Calculated results with some random noise added

| Formula | System | Theory | Complex binding energy (neutral defects, positive if bound) [eV] |
|---|---|---|---|
| A-La₂O₃ | vacancy–Y complex (VO–YLa) | approximate HSE06 | 0.47 |